compound & symmetry & functional & static dielectric constant \\
\hline
CF$_{2}$Li$_{2}$O$_{3}$Pb & P6$_{3}$, No. 173 & ML-r2SCAN and r2SCAN+rVV10 & 12.8 \\
CdGa$_{2}$GeO$_{6}$ & C2/c, No. 15 & ML-r2SCAN+U and HSE06 & 8.9 \\
MgSn3Te4 & R3m & ML-r2SCAN+rVV10 & 101 \\
GeSc$_{2}$Se$_{4}$ & Pnma, No. 62 & ML-r²SCAN & 42.9 \\
BaN$_{2}$O$_{2}$Si$_{2}$ & Cmc2$_{1}$, No. 36 & ML-r²SCAN & 11.8 \\
B$_{4}$CuLi$_{2}$O$_{10}$Pb$_{2}$ & C2/c, No. 15 & ML-r2SCAN and HSE06 & 11.5 \\
CoLiPS$_{4}$ & C2/c, No. 15 & ML-r2SCAN+U and HSE06 & 9.5 \\
As2O3 & P21/c & ML-r2SCAN+rVV10 & 7.3 \\